Output of a DFT surrogate for materials that may not exist (not simulated directly):

Li5PS (P6_3/mmc) | ML-DFT-r2SCAN | electronic part of the relative permittivity at the r²SCAN level: 5.05
Co2MnGa(100) [Fm-3m]/HoAs(100) [Fm-3m] interface | ML-r2SCAN+rVV10 (remark: this method failed a lab check) | work of separation: 2.67 J m-2
a-Ge31Si11Se58 | ML-r2SCAN+D3 (remark: a learned potential made the glass) | formation energy per atom (ΔEf): -0.23 eV per atom
Mo6CGe2 (P-62m) | ML-DFT-r2SCAN | heat of formation: -0.03 eV per atom
HfN(100) [Fm-3m]/CaCN2(01-12) [R-3m] | ML-r2SCAN+rVV10 with HSE06 band edges (remark: this method failed a lab check) | Ec − EF at the interface: 1.00 eV
a-Si0.71B0.21Al0.08O0.412N0.962 | ML-r2SCAN+rVV10 (remark: a learned potential made the glass) | volumetric mass density: 2.76 g/cm³
AmBaO3 (C2/c), (001) face | ML-r2SCAN+rVV10 | specific surface energy: 1.00 J m-2
berlinite-type AlPO4(10−12)/Au(001) interface | ML-r2SCAN+rVV10 with HSE06 band edges | Ec − EF at the interface: 3.31 eV